Throughout this document, values are a machine-learned model's estimates of what the named functional would produce, not calculations or measurements. Some random noise has been added.

Evaluating the interface segregation energy (lowest-energy interface site minus semiconductor bulk site) for Sn occupying one Si site sitting between the NbH$_{2}$ film and the Si (110) surface (remark: an idealized interface) with ML-predicted r2SCAN gives about -0.65 eV.
For a system consisting of the H_i-Ba_Si associate in zinc-blende Si0.5Ge0.5 (an ordered alloy), the ML-predicted HSE06 E_bind (positive means attraction) for neutral pair from neutral constituents is 2.1 eV.
Applied to In (101) in contact with β-YF3-structured YF$_{3}$ (111) across an interface containing 1.15 ML of Mg (remark: this method failed a lab check: a work of adhesion's change between two substrates), ML-predicted r²SCAN+rVV10 gives the separation energy per unit area (after relaxation, impurity kept on the side that minimizes the energy) as about 0.9 J m-2.
ML-predicted r²SCAN+rVV10 puts the relaxed separation work (lower of the values for leaving the impurity on the film or on the substrate) for a film of Os (0001) on HfO$_{2}$ (101) (tetragonal zirconia type) with 8.9e14 atoms/cm² of Mn at the interface (remark: this method failed a lab check: a work of adhesion's change between two substrates) at 2.62 J m-2.
With ML-predicted HSE06, the pair binding energy (energy cost of separating the pair) for neutral defects for the Nb–Na complex (Nbᵢ–Naᵢ) in quartz (SiO₂) (No. 154) is 0.2 eV.
Question: For Mo (110) in contact with FeSi-structured CoSi (110) across an interface containing S impurities at 8.6e14 cm⁻² (remark: not checked against measurements), what is the relaxed work of adhesion in ML-predicted r2SCAN? Answer: 0.5 J m-2.
With exchange and correlation described by ML-predicted r²SCAN+rVV10, the relaxed separation work for the Pd (001)/C-terminated tungsten carbide-structured WC (0001) junction incorporating B at a dose of 9.1e14 cm^-2 (remark: this method has passed no lab check, and failed one on pairs that react) is 2.4 J m-2.
For a system consisting of interstitial Cl next to interstitial Cl in diamond cubic Si (Fd-3m), the ML-predicted HSE06 pairing energy (positive if bound) for neutral defects is about 0.0 eV.
Estimated relaxed work of adhesion for a film of Ga (010) on ZrO$_{2}$ (110) (polar orthorhombic hafnia type) with a sheet density of 8.1e14 O atoms per cm² at the interface (remark: not checked against measurements) (ML-predicted r2SCAN): about 1.86 J m-2.
The value we adopt for the ML-predicted HSE06 binding energy (neutral defects, energy cost of separating the pair) of a rhenium–vacancy defect pair (Re_Ga–v_Ga) in GaN (gallium mononitride) is 2.2 eV.
The table lists the ML-predicted r²SCAN+rVV10 relaxed separation work for the Au (001)/anti-CdI2-structured Nb$_{2}$C (01$\bar{1}$2) boundary decorated with B impurities at 4.3e14 cm⁻² (remark: this method has passed no lab check, and failed one on pairs that react) as 3.6 J m-2.
Turning to a Cr substitutional paired with Ti in an interstitial position in germanium, the ML-predicted HSE06 binding energy (positive if they attract) (between neutral defects) amounts to 2.53 eV.
The ML-predicted r2SCAN result for the segregation energy (energy change on moving the dopant from inside the semiconductor to its most stable interface site) of a substitutional In atom sitting between the amorphous Al$_{0.9}$Mg$_{0.1}$O$_{1.45}$ film and the SiGe (100) surface (remark: an idealized interface; a learned potential made the glass) is about 0.2 eV.
For the relaxed work of separation for the In (101)/zircon-structured ScPO$_{4}$ (100) stack with 1.08 ML of Mn between the layers (remark: this method failed a lab check: a work of adhesion's change between two substrates), the ML-predicted r²SCAN+rVV10 value is 0.3 J m-2.
Entry for In (101)/orthorhombic perovskite-structured YAlO$_{3}$ (100) with P at an areal density of 4.4 nm^-2 between film and substrate (remark: not checked against measurements): ML-predicted r2SCAN interfacial work of separation = about 0.83 J m-2.
The table lists the ML-predicted HSE06 interstitial trapping energy (energy before capture minus energy after, neutral charge states throughout) for interstitial Ti attached to a vacancy whose nearest neighbours include two Zn in diamond-cubic Ge (Fd-3m) as 2.1 eV.
